These calculated values have been blurred a little, so none is exact

approximate HSE06 run on gallium mononitride, In(Ga)-C(N) complex finished: binding energy (neutral defects, positive if bound) = 0.05 eV
approximate HSE06 run on α-aluminum(III) oxide [R-3c], V(O)-V(Al) complex (remark: v_Al–v_O(+3) can rearrange into a lower defect; the host may rearrange around v_Al–v_O(+3); the host may rearrange around v_Al(+1); v_Al can rearrange into a lower defect) finished: binding energy (V(Al)^{+1} + V(O)^{+2} → (V(Al)-V(O))^{+3}, positive if bound) = 1.7 eV
approximate HSE06 run on elemental silicon, Fe(i)-B(Si) complex finished: binding energy (B(Si)^{-1} + Fe(i)^{+1} → (B(Si)-Fe(i))^{0}, positive if bound) = 0.83 eV
approximate HSE06 run on hexagonal La2O3 [P-3m1], Hf on La's site next to interstitial H (remark: a level of Hf_La–H_i(-1) may be missing; a level of Hf_La(0) may be missing) finished: binding energy (Hf(La)^{0} + H(i)^{-1} → (Hf(La)-H(i))^{-1}, positive if bound) = 0.24 eV
approximate HSE06 run on cadmium(II) telluride, H(i)-V(Cd) complex finished: binding energy (E_F = E_v + E_g/2, positive if bound) = 1.79 eV
approximate HSE06 run on indium gallium zinc oxide [P2/m], Sn(Ga)-Mg(Zn) complex, long-range-ordered alloy finished: binding energy (neutral defects, positive if bound) = 0.69 eV
approximate HSE06 run on wurtzite ZnO [P63mc], Li on Zn's site next to a vacancy of O (remark: Li_Zn probably holds its hole too weakly here) finished: binding energy (n-type limit, E_F = E_c, positive if bound) = 0.23 eV
approximate HSE06 run on cubic yttrium sesquioxide, Hf(Y)-Ge(Y) complex finished: binding energy (neutral defects, positive if bound) = 2.86 eV
approximate HSE06 run on HfZrO4 [Pc], Sc on Hf's site next to W on Hf's site, an ordered alloy finished: binding energy (neutral defects, positive if bound) = 2.7 eV
approximate HSE06 run on 4H-carborundum [P6_3mc], vanadium substitutional on Si adjacent to a Cl substitutional on C finished: binding energy (Cl(C)^{+3} + vanadium(Si)^{0} → (Cl(C)-vanadium(Si))^{+3}, positive if bound) = 1.6 eV
approximate HSE06 run on monoclinic HfO2 [P21/c], Al on Hf's site next to In on Hf's site finished: binding energy (Al(Hf)^{-1} + In(Hf)^{-1} → (Al(Hf)-In(Hf))^{-2}, positive if bound) = 0.01 eV
approximate HSE06 run on aluminium nitride, N(i)-Si(Al) complex finished: binding energy (neutral defects, positive if bound) = 3.98 eV